# Predictions of a model fitted to DFT for materials that may not exist (not calculations)

crystal & space group & method & estimated electronic band gap [eV] \\
\hline
LiGaGe$_{2}$N$_{4}$ & I$\bar{4}$ & ML-HSE06 & 3.8 \\
Sr9CaIn2Si3O19 & I4/mcm & ML-GW (G0W0@r2SCAN) & 5.5 \\
KCa$_{2}$Cd$_{2}$AsI$_{2}$ & P2$_{1}$/m & ML-HSE06 & 0.5 \\
Ti$_{6}$Ga$_{7}$Ir$_{11}$ & I4/m & ML-HSE06 & 0.0 \\
Ba$_{3}$Ti$_{2}$NbO$_{9}$ & P$\bar{3}$m1 & ML-HSE06 & 0.0 \\
LiReO$_{4}$ & I4$_{1}$/acd & ML-HSE06 & 5.5 \\
Ac$_{2}$MnNi$_{10}$H$_{14}$ & Fm$\bar{3}$m & ML-HSE06 & 0.0 \\
TlInSiS$_{4}$ & Pnma & ML-HSE06 & 3.0 \\